Rough figures, taken from calculations and perturbed at random

Q: What does approximate r2SCAN give for Ti_Ni with a neighbouring V_Ni in Ni (space group Fm-3m) (fcc)?
A: The hopping barrier for long-range diffusion (in all three dimensions) is 1.12 eV.

Q: What does approximate HSE06 give for O on N's site next to Ti on Al's site in wurtzite AlN (space group P63mc)?
A: The location of ε(+2/+1) above the valence band edge is 2.24 eV.

Q: What does approximate HSE06 give for the Lu_Hf-V_O pair in m-HfO2 (remark: at or just beyond a band edge in HSE06)?
A: The transition level above valence band (-2/-3) is 5.81 eV.

Task: estimate the approximate r2SCAN result for mobile interstitial Pt with charge 0 in GaP (space group F-43m) (zinc-blende).
Answer: migration enthalpy (in all three dimensions) 0.89 eV

Task: estimate the approximate HSE06 result for a vacancy of O next to interstitial H in InGaZnO4 (space group P2/m) (an ordered alloy) (remark: v_O–H_i(+3) may not be converged).
Answer: binding energy (positive if they attract) (Fermi level at mid-gap) -0.08 eV

Q: What does approximate HSE06 give for Zr substituting for La paired with a vacancy on the La site in hexagonal La2O3 (remark: the host may rearrange around Zr_La–v_La(+1); the host may rearrange around Zr_La–v_La(0))?
A: The transition level for +1/0 relative to the VBM is 0.58 eV.

Q: What does approximate HSE06 give for a vacancy left by a missing Ga atom with Mg occupying one Ga site as its nearest neighbour in β-Ga2O3 (remark: Mg_Ga–v_Ga(-4) may not be converged; Mg_Ga–v_Ga can rearrange into a lower defect; v_Ga can rearrange into a lower defect)?
A: The pair binding energy for a Fermi level at the conduction band's bottom is -0.98 eV.

Task: estimate the approximate HSE06 result for a nearest-neighbor pair of a hydrogen atom at an interstitial site and a hydrogen interstitial in wurtzite GaN (space group P63mc).
Answer: binding energy evaluated at the valence band's top -0.19 eV

Q: What does approximate HSE06 give for N on the B sublattice in the first coordination shell of one N atom in place of a host B atom in h-BN (space group P63/mmc)?
A: The fixed-charge binding energy (q = +1) is -0.28 eV.

Task: estimate the approximate HSE06 result for a vacancy on the lanthanum site in rhombohedral LaAlO3.
Answer: distance of the -2/-3 level below the conduction band 3.99 eV

Q: What does approximate HSE06 give for the Nb_Zr-F_i complex in monoclinic ZrO2 (remark: Nb_Zr–F_i can rearrange into a lower defect; F_i can rearrange into a lower defect)?
A: The binding energy of the complex formed via Nb_Zr(-1) + F_i(-1) → Nb_Zr–F_i(-2) is 0.04 eV.

Q: What does approximate HSE06 give for the V_C-V_Si complex in 4H-SiC (space group P63mc)?
A: The (-1/-2) level measured from the valence band maximum is 2.12 eV.

Task: estimate the approximate HSE06 result for N on O's site next to Si on Hf's site in HfZrO4 (space group Pc) (an ordered alloy).
Answer: transition level below conduction band (+2/-1) 3.87 eV

Q: What does approximate HSE06 give for Ti substituting for Mg directly beside N occupying one O site in rock-salt MgO?
A: The equilibrium binding energy at the conduction band's bottom is 0.27 eV.

Q: What does approximate r2SCAN give for interstitial W diffusion in GeO2 (space group P42/mnm) (rutile, charge +6) (remark: r2SCAN's barrier changed by -0.87 eV from the smaller supercell to the larger, so it may not be converged in the cell's size; In r2SCAN a form with the displaced host atom further from the guest, or the host further rearranged, lies up to 0.9 eV below the lowest compact form)?
A: The migration barrier (along [0 0 1]) is 1.95 eV.

Q: What does approximate HSE06 give for Al_Zn with a neighbouring V_Zn in the -1 charge state in ZnO (space group P63mc) (wurtzite)?
A: The migration enthalpy (within the (0 0 1) plane) is 2.01 eV.

Q: What does approximate HSE06 give for a nearest-neighbor pair of a C atom occupying a Si site and Au substituting for Si in silicon?
A: The binding energy for Au_Si(0) + C_Si(0) → Au_Si–C_Si(0) is 0.58 eV.

Q: What does approximate HSE06 give for a vacancy on the Be sublattice with one Li atom in place of a host Be atom as its nearest neighbour in wurtzite BeO (remark: Li_Be–v_Be(+2) can rearrange into a lower defect; the host may rearrange around Li_Be–v_Be(+2); Li_Be–v_Be(+1) can rearrange into a lower defect; Li_Be–v_Be can rearrange into a lower defect)?
A: The transition level below conduction band (+2/+1) is 8.84 eV.

Q: What does approximate HSE06 give for a C atom occupying an Al site next to a Cl atom occupying an O site in alpha-Al2O3 (remark: C_Al–Cl_O(-2) can rearrange into a lower defect; C_Al–Cl_O(-2) has rearranged away from the named sites; C_Al–Cl_O(-3) has rearranged away from the named sites; C_Al–Cl_O can rearrange into a lower defect)?
A: The energy of the -2/-3 transition above the valence band top is 6.67 eV.

Q: What does approximate HSE06 give for substitutional silicon on the arsenic sublattice paired with a V_Ga vacancy in zinc-blende GaAs (remark: Si_As–v_Ga(0) can rearrange into a lower defect; Si_As–v_Ga can rearrange into a lower defect; v_Ga can rearrange into a lower defect)?
A: The stabilization energy of the pair in Si_As(-1) + v_Ga(0) + h⁺ → Si_As–v_Ga(0) is 1.25 eV.

Task: estimate the approximate HSE06 result for the O_As-O_As complex in cubic AlAs (remark: the host may rearrange around O_As–O_As(0)).
Answer: thermodynamic charge transition level (+2/0) from the valence band 0.53 eV

Q: What does approximate HSE06 give for a complex of substitutional Ga on the Si sublattice and a Ga_Si substitution in alpha-quartz SiO2?
A: The complex binding energy with E_F at the conduction band's bottom is -1.22 eV.

Task: estimate the approximate HSE06 result for the 1NN complex of Al at a site normally held by Y with Ca on the Y sublattice in cubic Y2O3 (space group Ia-3).
Answer: fixed-charge binding energy for Al_Y(0) + Ca_Y(-1) → Al_Y–Ca_Y(-1) -0.23 eV

Task: estimate the approximate HSE06 result for N on the S site in 2H-WS2.
Answer: ε(0/-1) above the valence band maximum 0.22 eV

Task: estimate the approximate HSE06 result for zirconium migration by the interstitial mechanism in TiO2 (space group P42/mnm) (rutile, charge +4) (remark: In r2SCAN a form with the displaced host atom further from the guest, or the host further rearranged, lies up to 0.5 eV below the lowest compact form).
Answer: migration enthalpy (along [0 0 1]) 1.46 eV

Q: What does approximate r2SCAN give for Ti_In + V_In complex, q = -2 in InP (space group F-43m) (zinc-blende)?
A: The migration barrier (in all three dimensions) is 1.12 eV.

Task: estimate the approximate HSE06 result for a single H interstitial with substitutional C on the N site as its nearest neighbour in β-Si3N4 (space group P63/m).
Answer: reaction energy gain for C_N(-1) + H_i(-1) → C_N–H_i(-2) -0.27 eV

Task: estimate the approximate r2SCAN result for diffusing Co interstitials [+1] in zinc-blende GaSb (unpaired electrons: 2) (remark: The search reached its limit of time before it had tried every likely hop, so a lower path is likelier than usual).
Answer: migration enthalpy (in all three dimensions) 0.65 eV

Q: What does approximate HSE06 give for the Ga_In-F_i pair in c-In2O3 (remark: Ga_In–F_i(+2) can rearrange into a lower defect; Ga_In–F_i can rearrange into a lower defect; F_i(+1) can rearrange into a lower defect; F_i can rearrange into a lower defect)?
A: The binding energy associated with Ga_In(+1) + F_i(+1) → Ga_In–F_i(+2) is 0.78 eV.

Task: estimate the approximate HSE06 result for Mg on C's site next to O on C's site in C (space group Fd-3m).
Answer: neutral complex dissociation energy 6.11 eV

Task: estimate the approximate HSE06 result for Cl on Se's site next to interstitial H in 2H-WSe2 (space group P63/mmc).
Answer: location of ε(0/-1) above the valence band edge 0.98 eV

Q: What does approximate HSE06 give for an oxygen atom occupying a sulfur site next to substitutional titanium on the molybdenum sublattice in bulk 2H-MoS2?
A: The binding energy when E_F lies at mid-gap is 0.44 eV.